{"formula": "SiO₂–La₂O₃–MgO–Sc₂O₃ glass (68.6 mol% SiO₂, 9.7 mol% La₂O₃, 17.1 mol% MgO, 4.6 mol% Sc₂O₃)", "xc": "ML-DFT-HSE06", "remark": "a learned potential made the glass", "predicted Eg including tail states [eV]": 5.7}
{"formula": "Ag(111) on Si-ended La2SiO5(010) (X1 oxyorthosilicate structure)", "xc": "ML-r2SCAN+rVV10", "remark": "this method failed a lab check", "reversible work per unit area to separate the interface into two free surfaces [J/m2]": 0.6}
{"formula": "Ag3Ba on amorphous HfO2", "xc": "ML-DFT-r2SCAN", "remark": "a learned potential made the glass; this method failed a lab check", "effective work function (EWF) [eV]": 3.3}
{"formula": "BaZn2P2", "sg": "Pnma", "case": "(010) surface", "xc": "ML-DFT-r2SCAN", "IP [eV]": 3.7}